A fitted model's guesses for materials that may not exist (not first-principles results).

Formula; Space group; System; Method; Remark; Result
Te(10-10)/hexagonal GaN(10-10) junction; -; -; ML-r2SCAN+rVV10; this method failed a lab check; work of separation W_sep 0.76 J m⁻²
Cs7Mg12Ti10Al2Ag4; P3m1, trigonal; -; ML-r2SCAN; -; plasma frequency 1.70 eV
Ni12Al3Ge; P4/mmm; -; ML-r2SCAN; without LO-TO splitting; ω_max(Γ) 364 cm⁻¹
FeTi16V7O40; P-1, triclinic; -; ML-r2SCAN+U; -; enthalpy of formation -3.04 eV per atom
Sr2VO4F; Pbcm, orthorhombic; -; ML-HSE06; -; predicted energy gap 5.54 eV
amorphous Al73Ti16Sr11 oxide; -; -; ML-r2SCAN+rVV10; a learned potential made the glass; mass density (ρ) 3.43 g/cm3
NaSrBr3; C2, monoclinic; temperature: 300; ML-r2SCAN; -; mean κ_lat at 300 K with no phonon–isotope scattering (r2SCAN phonon BTE) 0.54 W m-1 K-1
Ba2BiCoO5; Pnma, orthorhombic; (100) face; ML-r2SCAN; -; surface energy σ 0.59 J m⁻²
LaAlO3/PbSnO3 heterostructure, pseudomorphic on K0.5Ag0.5TaO3(001); -; -; an ML model of a dielectric-dependent hybrid+SOC; this method failed a lab check; conduction-band edge of PbSnO3 above that of LaAlO3 -1.62 eV
FeNi3; R-3m, rhombohedral; (10-14) face; ML-r2SCAN; -; surface energy σ 2.39 J m⁻²
a-Se32Sn26Te42; -; -; ML-r2SCAN with HSE06's shift; "a learned potential made the glass; this method failed a lab check"; predicted optical band gap E_g from the Tauc plot 0.60 eV
zinc (Zn); P6_3/mmc, hexagonal; dilute V solute; ML-r2SCAN; -; ΔH_sol (elemental solute reference) 0.38 eV
In3NpO4(OH)2; Fdd2, orthorhombic; -; ML-r2SCAN; -; optical permittivity ε_opt 4.94
potassium aluminate (KAlO2); P4_12_12, tetragonal; -; ML-r2SCAN; -; average electron effective mass 0.45 m0
HgBe2S3; Cc; -; ML-r2SCAN+rVV10; -; predicted energy gap 2.51 eV
Ti11Co4Al9; Cmmm, orthorhombic; -; ML-r2SCAN; -; plasma frequency 1.89 eV
amorphous Zr0.7P0.3O1.85 on GaN; -; -; ML-r2SCAN with hybrid band edges; "a learned potential made the glass; this method failed a lab check"; conduction-band edge of Zr0.7P0.3O1.85 above that of GaN 2.11 eV
Mg4Zr9Ti5C6N12; C2/m, monoclinic; (201) face; ML-r2SCAN; -; surface energy σ 1.43 J m⁻²
MnCoAl5; P4/mmm, tetragonal; -; ML-r2SCAN; -; K_0 108 GPa
a-Si0.73Ga0.27O1.865; -; -; an ML model of a learned potential; -; mass density (ρ) 2.56 g/cm3
Rh4In3Au; I4/mmm; -; ML-r2SCAN; -; predicted energy gap 0.00 eV
a-Si0.43Y0.42Ta0.15O1.865; -; -; ML-r2SCAN; a learned potential made the glass; formation energy E_f -3.30 eV per atom
RbCdLa(PO4)2; P6_4, hexagonal; -; ML-PBEsol; -; shear modulus μ 32.7 GPa
Ga0.9375Al0.0625Sb/ZnTe heterostructure, pseudomorphic on In0.875Al0.125As(001); -; -; ML-HSE06+SOC; this method failed a lab check; valence-band edge of Al0.0625Ga0.9375Sb above that of ZnTe 0.77 eV
Na7LiZn6S10; P-3, trigonal; -; ML-HSE06; -; predicted energy gap 3.29 eV
InAuCrO5; P2_1/m, monoclinic; -; ML-r2SCAN+U; -; predicted energy gap 1.00 eV
BaSr3F8; Pm-3m; O on F's site; ML-HSE06; further charges may be stable; transition level ε(0/−) measured from the VBM 4.46 eV
Be12SeS7O4; P2_1, monoclinic; -; ML-r2SCAN; -; optical dielectric constant calculated with r2SCAN 4.40
K2Ag2Bi2Sb2TeSe9; C2/c, monoclinic; -; ML-r2SCAN+rVV10; without LO-TO splitting; ω_max(Γ) 210 cm⁻¹
TlSmSe2; R-3m, rhombohedral; -; ML-r2SCAN; -; K_0 41.3 GPa
Ca4TiAs4; P-43n, cubic; -; ML-r2SCAN+rVV10; without LO-TO splitting; ω_max(Γ) 326 cm⁻¹
TiN(100) deposited on K2PdCl4(001); -; -; ML-r2SCAN+rVV10 with HSE06 band edges; this method failed a lab check; electron Schottky barrier 0.57 eV